# Surrogate-model predictions

monolayer GaTe on NbSe2 | ML-r²SCAN+rVV10 | work of separation without relaxation 0.3 J m⁻²
As(01-12)–ML HfS$_2$ interface | ML-r²SCAN+rVV10 | work of separation without relaxation 0.3 J m⁻²
Ir(111)–ML PdSe$_2$ interface | ML-r²SCAN+rVV10 | work of separation without relaxation 2.7 J m⁻²
Cu$_3$Au(111)–ML WSe$_2$ interface | ML-r²SCAN+rVV10 | work of separation without relaxation 0.7 J m⁻²